ML estimates for known or invented materials (not first-principles results)

When LaCl3 in C2/m is calculated with ML-DFT (r2SCAN), the bulk modulus is 22.7 GPa.
We ran ML-DFT (r2SCAN) on a-B0.5Zr0.4Ir0.1 (remark: a learned potential made the glass) and found that its density is 7.56 g/cm³.
We ran ML-r²SCAN+rVV10 on ML PtTe2 in contact with Ti2CCl2 and found that its unrelaxed work of separation is 0.22 J/m².
When the Cu2SiO4(101) surface in Fddd (from the bulk band edges) is calculated with ML-r²SCAN+U, the ionization potential is 6.60 eV.